Approximate values from a learned model (not simulated directly).

Calculations on C12Cl12Br2CdN4O6 (Fdd2) with ML-r2SCAN+rVV10 yield a hole eff. mass of 11 mₑ.

Calculations on a neutral missing oxygen atom (v_O) in SrTiTeO6 (P21, #4) (O-rich regime) with ML-r2SCAN meta-GGA yield a formation energy of 2.3 eV.

With ML-r2SCAN with HSE06 band edges, we obtain for the Re/β-Ga2O3(010) interface (remark: this method failed a lab check) an Ec − EF at the interface of 0.6 eV.

With ML-DD-RSH-CAM, we obtain for In on Cd's site in NaCd2F5 (Cmcm) (remark: further charges may be stable) a (1+/0) level relative to the valence band maximum of 7.7 eV.